Estimates from a network trained on simulations.

CsZnAsTe3 [P21/m], (11-1) surface by ML-r²SCAN -> ionization potential 4.37 eV
(120)-oriented orthorhombic In3AlO6 surface [Pna21, orthorhombic] by ML-r²SCAN -> ionization potential 6.21 eV
(001)-oriented orthorhombic MgRe2N4 surface [Pnnm, orthorhombic] by ML-r²SCAN -> ionization potential 3.32 eV
SrTi5Ge3O17 [P21/c], (011) surface by ML-r²SCAN -> ionization potential 7.28 eV
C6H8N2O3 [P-1], (01-1) surface by ML-r²SCAN -> ionization potential 5.74 eV
monoclinic Ca2O(O2) [P2/c, monoclinic], (010) facet by ML-r2SCAN+rVV10 -> ionization potential 4.03 eV
(130)-oriented orthorhombic RbY2CuTe4 surface [Cmcm, orthorhombic] by ML-r²SCAN -> ionization potential 4.46 eV
(001)-oriented monoclinic Mg2RuBr6 surface [C2/m, monoclinic] by ML-r2SCAN+rVV10 -> ionization potential 5.57 eV